Learned estimates of DFT results for known or invented materials:

crystal  method  remark  unrelaxed work of separation [J/m²]
Ir3La–amorphous HfO2 interface  ML-r2SCAN  a learned potential made the glass  2.7
crystalline CuMg–amorphous ZrO2 interface  ML-r2SCAN  a learned potential made the glass  2.3
Sc3Mo on amorphous ZrO2  ML-r2SCAN  a learned potential made the glass  4.6
Nb3Mo–amorphous SiO2 interface  ML-r2SCAN  a learned potential made the glass  2.2
crystalline Hf3TaN4–amorphous HfO2 interface  ML-r2SCAN  a learned potential made the glass  1.4
NbBi on amorphous HfO2 with 7 O/nm² between them  ML-r2SCAN  a learned potential made the glass  2.3
BaSb on amorphous Al2O3 with 7 O/nm² between them  ML-r2SCAN  a learned potential made the glass  2.3
Sr3W–amorphous HfO2 interface  ML-r2SCAN  a learned potential made the glass  2.6